Surrogate-model predictions

estimated r²SCAN+rVV10 gives Na(100) covered by PdSb2(100) an ideal work of separation (W_sep) of 1.15 J/m^2. estimated r²SCAN+rVV10 gives YCuO2(11-20) covered by SiSe2(010) an ideal work of separation (W_sep) of 0.44 J/m^2. estimated r²SCAN+rVV10 gives BiOF(001) covered by Sb(0001) (remark: this method failed a lab check: work of separation) an ideal work of separation (W_sep) of 0.28 J/m^2. estimated r²SCAN+rVV10 gives LaCuOSe(101) covered by MoSi2(001) (remark: this method failed a lab check: work of separation) an ideal work of separation (W_sep) of 1.4 J/m^2. estimated r²SCAN+rVV10 gives Sr3Ti2O7(001) covered by Cu(110) (remark: this method failed a lab check: work of separation) an ideal work of separation (W_sep) of 1 J/m^2. estimated r²SCAN+rVV10 predicts that I-4 Ni3P(101) on Fm-3m RbBr(110) (remark: this method failed a lab check: work of separation) has an ideal work of separation (W_sep) of 0.51 J/m^2. estimated r²SCAN+rVV10 gives Pm-3m VIr3(111) on Immm Nb3B4(001) an ideal work of separation (W_sep) of 5.03 J/m^2. estimated r²SCAN+rVV10 gives SrHg(100) covered by ScS(100) an ideal work of separation (W_sep) of 0.91 J/m^2.